compound, space group, method, result
monoclinic Nb7TiN12, #6, "ML-r2SCAN, quasi-harmonic to first order", direction-averaged linear expansion coefficient αL(300 K) computed with the r2SCAN functional 6.7 ppm/K
tetragonal BiNbHf2, #123, ML-r2SCAN, formation energy per atom -0.10 eV per atom